Calculated results with some random noise added

{"compound": "Al2O3 (alumina)", "space_group": "R-3c, rhombohedral", "system": "diffusion of aluminum-site zinc via aluminum vacancies, corundum, q=-4", "method": "approximate HSE06 hybrid DFT", "remark": "The guest and the vacancy have formal charges of one sign, so they may repel, and be kept together only by the definition", "Em along [1 2 -1] [eV]": 2.38}
{"compound": "GaAs (gallium arsenide)", "space_group": "F-43m, cubic", "system": "diffusion of gallium-site calcium via gallium vacancies, zinc-blende, q=-4", "method": "approximate r2SCAN meta-GGA", "remark": "The guest and the vacancy have formal charges of one sign, so they may repel, and be kept together only by the definition; The r2SCAN search in 216 sites also met a path whose top is at only about 1.9 eV; The lowest form's or the saddle's largest moves, in the smaller cell and then in HSE06, add up to over 0.8 Å, so HSE06's value is less sure", "3D migration barrier [eV]": 2.43}
{"compound": "AlAs", "space_group": "F-43m", "system": "Au migration by the interstitial mechanism, zinc-blende, charge -1", "method": "approximate r2SCAN meta-GGA", "3D migration barrier [eV]": 0.83}
{"compound": "GaP (gallium phosphide)", "space_group": "F-43m, cubic", "system": "diffusion of phosphorus-site selenium via phosphorus vacancies, zinc-blende, q=-2", "method": "approximate r2SCAN meta-GGA", "3D migration barrier [eV]": 3.27}
{"compound": "ordered In0.5Ga0.5As", "space_group": "P-4m2, tetragonal", "system": "interstitial potassium diffusion, ordered zinc-blende, q=+1", "method": "approximate r2SCAN meta-GGA", "3D migration barrier [eV]": 0.91}
{"compound": "BeO (beryllium oxide)", "space_group": "P6_3mc, hexagonal", "system": "interstitial calcium diffusion, wurtzite, q=+2", "method": "approximate HSE06 hybrid DFT", "remark": "r2SCAN's barrier changed by +0.30 eV from the smaller supercell to the larger, so it may not be converged in the cell's size", "migration barrier in the (0 0 1) plane [eV]": 2.47}
{"compound": "Ti", "space_group": "P63/mmc", "system": "Mn migration by the vacancy mechanism, hcp, on Ti's site, paired with a vacancy of Ti", "method": "approximate r2SCAN meta-GGA", "migration barrier in the (0 0 1) plane [eV]": 0.55}
{"compound": "ordered Si0.5Ge0.5", "space_group": "F-43m, cubic", "system": "interstitial gold diffusion, ordered zinc-blende, q=+1", "method": "approximate HSE06 hybrid DFT", "3D migration barrier [eV]": 0.46}
{"compound": "TaN (tantalum nitride)", "space_group": "P-6m2, hexagonal", "system": "diffusion of nitrogen-site carbon via nitrogen vacancies, WC-type", "method": "approximate r2SCAN meta-GGA", "migration barrier in the (0 0 1) plane [eV]": 5.55}
{"compound": "Si (silicon)", "space_group": "Fd-3m, cubic", "system": "interstitial indium diffusion, diamond-cubic, q=+1", "method": "approximate r2SCAN meta-GGA", "3D migration barrier [eV]": 1.46}
{"compound": "CdTe (cadmium telluride)", "space_group": "F-43m, cubic", "system": "diffusion of cadmium-site copper via cadmium vacancies, zinc-blende, q=-3", "method": "approximate r2SCAN meta-GGA", "remark": "The guest and the vacancy have formal charges of one sign, so they may repel, and be kept together only by the definition", "3D migration barrier [eV]": 1.23}
{"compound": "SiC (silicon carbide)", "space_group": "P6_3mc, hexagonal", "system": "interstitial indium diffusion, 4H, q=+1", "method": "approximate r2SCAN meta-GGA", "migration barrier in the (0 0 1) plane [eV]": 3.53}
{"compound": "InP (indium phosphide)", "space_group": "F-43m, cubic", "system": "interstitial helium diffusion, zinc-blende, q=0", "method": "approximate r2SCAN meta-GGA", "3D migration barrier [eV]": 0.69}
{"compound": "Ga2O3 (gallium oxide)", "space_group": "C2/m, monoclinic", "system": "interstitial manganese diffusion, β-phase, q=+3, unpaired electrons: 4", "method": "approximate r2SCAN meta-GGA", "Em along [0 1 0] [eV]": 0.22}
{"compound": "Ag (silver)", "space_group": "Fm-3m, cubic", "system": "interstitial nitrogen diffusion, fcc", "method": "approximate r2SCAN meta-GGA", "3D migration barrier [eV]": 1.2}
{"compound": "LiTaO3 (lithium tantalate)", "space_group": "R3c, rhombohedral", "system": "interstitial silicon diffusion, rhombohedral, q=+2", "method": "approximate HSE06 hybrid DFT", "3D migration barrier [eV]": 2.78}
{"compound": "ordered Hf0.5Zr0.5O2", "space_group": "Pc, monoclinic", "system": "interstitial nitrogen diffusion, ordered ferroelectric, q=-3", "method": "approximate HSE06 hybrid DFT", "Em along [1 0 0] [eV]": 1.68}
{"compound": "ZrO2", "space_group": "P21/c", "system": "Na migration by the interstitial mechanism, monoclinic, charge +1", "method": "approximate r2SCAN meta-GGA", "migration barrier in the (-1 0 2) plane [eV]": 2.69}
{"compound": "ZnS (zinc sulfide)", "space_group": "F-43m, cubic", "system": "interstitial beryllium diffusion, zinc-blende, q=+2", "method": "approximate r2SCAN meta-GGA", "3D migration barrier [eV]": 0.77}